These calculated values have been blurred a little, so none is exact.

Note on the O-O pair (O_N–O_N) in cubic boron nitride: complex binding energy for neutral pair from neutral constituents (energy cost of separating the pair) with approximate DFT-HSE06 is 2.8 eV.
Evaluating the complex binding energy for neutral pair from neutral constituents (energy cost of separating the pair) for the Al-H pair (Al_Zn–H_i) in zinc blende ZnS (F-43m) with approximate DFT-HSE06 gives about 2.62 eV.
Note that the approximate DFT-HSE06 complex binding energy for neutral pair from neutral constituents (energy cost of separating the pair) for the Mg-H pair (Mg_Hf–H_i) in HfZrO4 (HZO) (Pc, modeled as an ordered alloy) (remark: the host may rearrange around Mg_Hf(0)) is about 4.77 eV.
Within the approximate DFT-HSE06 approximation, the complex binding energy for neutral pair from neutral constituents (energy cost of separating the pair) for Ga on Si's site next to interstitial Fe in diamond cubic Si (Fd-3m) takes the value 1.50 eV.
In this work, the complex binding energy for neutral pair from neutral constituents (energy cost of separating the pair) for the Hf-H pair (Hf_In–H_i) in InGaZnO4 (IGZO) (P2/m, modeled as an ordered alloy) at the approximate DFT-HSE06 level is 0.27 eV.
For reference, the approximate DFT-HSE06 complex binding energy for neutral pair from neutral constituents (energy cost of separating the pair) for the Ge-vacancy pair (Ge_Si–Va_C) in 4H-silicon carbide is 0.86 eV.
Using approximate DFT-HSE06, we find that the complex binding energy for neutral pair from neutral constituents (energy cost of separating the pair) for the Ga-vacancy pair (Ga_Al–Va_O) in sapphire (alumina) is 1.02 eV.
Result for the As-O pair (As_Si–O_C) in 4H-silicon carbide (P6_3mc), approximate DFT-HSE06 level, complex binding energy for neutral pair from neutral constituents (energy cost of separating the pair): 1.78 eV.
Estimated complex binding energy for neutral pair from neutral constituents (energy cost of separating the pair) for the C-C pair (C_Si–C_Si) in beta-silicon nitride (approximate DFT-HSE06): 0.38 eV.
Question: For Hf on In's site next to Mg on In's site in bixbyite In2O3 (Ia-3), what is the complex binding energy for neutral pair from neutral constituents (energy cost of separating the pair) in approximate DFT-HSE06? Answer: 2.1 eV.
When the F-vacancy pair (F_O–Va_O) in zircon-type hafnium silicate is treated with approximate DFT-HSE06, the complex binding energy for neutral pair from neutral constituents (energy cost of separating the pair) is about 1.1 eV.
With the approximate DFT-HSE06 functional, the complex binding energy for neutral pair from neutral constituents (energy cost of separating the pair) for C on N's site next to P on Si's site in beta-Si3N4 (P63/m) works out to about 4.49 eV.
The complex binding energy for neutral pair from neutral constituents (energy cost of separating the pair) obtained with approximate DFT-HSE06 for the Y-Y pair (Y_Sn–Y_Sn) in α-tin monoxide (P4/nmm) is 0.9 eV.
In the approximate DFT-HSE06 description of the Be-Ge pair (Be_Ga–Ge_Ga) in β-gallium oxide, the complex binding energy for neutral pair from neutral constituents (energy cost of separating the pair) is about 2.97 eV.
The complex binding energy for neutral pair from neutral constituents (energy cost of separating the pair) obtained with approximate DFT-HSE06 for the Ge-Mo pair (Ge_In–Mo_In) in c-indium oxide is -0.63 eV.
Note on the Ge-O pair (Ge_Ga–O_i) in beta-gallium oxide: complex binding energy for neutral pair from neutral constituents (energy cost of separating the pair) with approximate DFT-HSE06 is 1.09 eV.
For the Nb-Si pair (Nb_Zr–Si_Zr) in baddeleyite (zirconia), the complex binding energy for neutral pair from neutral constituents (energy cost of separating the pair) at the approximate DFT-HSE06 level of theory is about -0.2 eV.
Applied to the F-Sr pair (F_O–Sr_Hf) in baddeleyite-type hafnium oxide (remark: the host may rearrange around Sr_Hf(0)), approximate DFT-HSE06 gives the complex binding energy for neutral pair from neutral constituents (energy cost of separating the pair) as about 5.0 eV.
